Surrogate-model predictions

ML-predicted HSE06 hybrid DFT predicts that Zn-site Ag complexed with Zn-site Mg in sphalerite zinc selenide has an Eb (energy cost of separating the pair) for EF at midgap of 0.07 eV.
estimated HSE06 hybrid DFT gives a Cr interstitial complexed with a F interstitial in wurtzite gallium nitride an Eb (energy cost of separating the pair) for (Cr_i–F_i)^• from Cr_i^•• + F_i′ of 1.49 eV.
estimated HSE06 hybrid DFT gives a Fe interstitial complexed with a N interstitial in rocksalt magnesium oxide (remark: shallow levels aren't counted) a (2+/+) level relative to the valence band maximum of 2.29 eV.
ML-HSE06 hybrid DFT gives Si on C's site next to Sn on C's site in C (Fd-3m) an Eb (energy cost of separating the pair) for neutral pair from neutral constituents of -3.18 eV.
ML-predicted HSE06 hybrid DFT predicts that Sb-site Cl complexed with antisite Ga on the Sb sublattice in zincblende gallium antimonide (No. 216) (remark: shallow levels aren't counted) has a (0/-) level relative to the valence band maximum of 0.74 eV.
ML-predicted HSE06 hybrid DFT predicts that antisite O on the Si sublattice complexed with a N interstitial in low quartz (silica) has an Eb (energy cost of separating the pair) for (O_Si–N_i)^• from O_Si^× + N_i^• of 3.3 eV.
ML-predicted HSE06 hybrid DFT predicts that In-site Ge complexed with In-site Sn in zincblende indium phosphide has an Eb (energy cost of separating the pair) for EF at midgap of -0.3 eV.
ML-predicted HSE06 hybrid DFT predicts that Hf-site W complexed with a Cu interstitial in monoclinic hafnia (No. 14) has an Eb (energy cost of separating the pair) for (W_Hf–Cu_i)^• from W_Hf^× + Cu_i^• of 0.39 eV.
ML-estimated r2SCAN meta-GGA gives Mo diffusing interstitially in cadmium telluride (No. 216) (zinc-blende, q=0) a migration barrier of 0.78 eV.
surrogate HSE06 hybrid DFT predicts that La-site C complexed with La-site Fe in A-type lanthana has an Eb (energy cost of separating the pair) for neutral pair from neutral constituents of 2.74 eV.
ML-predicted HSE06 hybrid DFT predicts that antisite Ga on the As sublattice complexed with Ga-site Ti in cubic gallium arsenide has an Eb (energy cost of separating the pair) for EF at midgap of 1.03 eV.
ML-r2SCAN meta-GGA gives Ti diffusing interstitially in ordered In0.5Ga0.5As (No. 115) (ordered zinc-blende, q=+1) a migration barrier of 0.95 eV.
estimated HSE06 hybrid DFT gives La on Ga's site next to Mg on Ga's site in beta-Ga2O3 (C2/m) an Eb (energy cost of separating the pair) for EF at midgap of 0.07 eV.
surrogate r2SCAN meta-GGA predicts that Si-vacancy-assisted migration of Si-site Pd in cobalt disilicide (No. 225) (fluorite-type) has a migration barrier of 1.86 eV.
estimated HSE06 hybrid DFT gives Zr-site B complexed with Zr-site Ga in monoclinic zirconium dioxide (No. 14) an Eb (energy cost of separating the pair) for neutral pair from neutral constituents of 1.34 eV.
ML-estimated HSE06 hybrid DFT predicts that Si-site B complexed with Ge-site Sc in zincblende Si0.5Ge0.5 (compositionally ordered alloy) has an Eb (energy cost of separating the pair) for (B_Si–Sc_Ge)′′ from B_Si′ + Sc_Ge′ of -0.2 eV.